Estimated by a model fitted to DFT

4H-SiC [P6<sub>3</sub>mc, no. 186], Sb incorporated on the C sublattice paired with F incorporated on the C sublattice by surrogate HSE06 (remark: shallow levels aren't counted) -> transition level above valence band (+1/0) 2.49 eV